Machine-learning estimates, not calculations

Formula	Symmetry	Case	Method	Remark	Result
alpha-germanium	-	(F_{Ge} + Liᵢ) complex	estimated HSE06 hybrid DFT	-	binding energy (positive if they attract) (F_Ge(0) + Li_i(+1) → F_Ge–Li_i(+1)) 0.82 eV
zincblende zinc telluride	-	(Li_{Zn} + Sn_{Zn}) complex	ML-predicted HSE06 hybrid DFT	-	binding energy (positive if they attract) (Fermi level at the conduction band's bottom) 0.1 eV
alpha-alumina	-	(Cl_{O} + Ge_{Al}) complex	ML-estimated HSE06 hybrid DFT	shallow levels aren't counted	transition level above valence band (0/-1) 7.09 eV
α-quartz silica	-	(Y_{Si} + Crᵢ) complex	estimated HSE06 hybrid DFT	-	binding energy (positive if they attract) (Fermi level at mid-gap) 1.7 eV
zincblende aluminum arsenide	F-43m, No. 216	interstitial C (Cᵢ) diffusion, q = +2	estimated r2SCAN meta-GGA	-	migration barrier 0.87 eV
monoclinic zirconia	P2₁/c, No. 14	interstitial Te (Teᵢ) diffusion, q = -2	surrogate r2SCAN meta-GGA	-	migration barrier 1.96 eV
periclase (magnesium oxide)	-	(Ge_{Mg} + Vac_{Mg}) complex	estimated HSE06 hybrid DFT	-	binding energy (positive if they attract) (Ge_Mg(+2) + v_Mg(-2) → Ge_Mg–v_Mg(0)) 2 eV
Rh	Fm-3m	He migration by the interstitial mechanism, fcc	ML-r2SCAN meta-GGA	-	migration barrier 0.37 eV
zircon-type ZrSiO₄	-	(Be_{Zr} + Vac_{O}) complex	surrogate HSE06 hybrid DFT	shallow levels aren't counted	transition level above valence band (0/-2) 4.52 eV
ordered Hf₀.₅Zr₀.₅O₂	Pc, No. 7	(F_{O} + Te_{O}) complex, an ordered alloy	surrogate HSE06 hybrid DFT	shallow levels aren't counted	transition level above valence band (+3/+1) 1.84 eV
α-quartz germanium dioxide	P3₁21, No. 152	interstitial Lu (Luᵢ) diffusion, q = +1	estimated r2SCAN meta-GGA	-	migration barrier 1.68 eV
zinc-blende SiGe	F-43m	vanadium (V, which isn't a vacancy) on Ge's site next to a vacancy of Ge, an ordered alloy	estimated HSE06 hybrid DFT	shallow levels aren't counted	transition level above valence band (-1/-2) 0.79 eV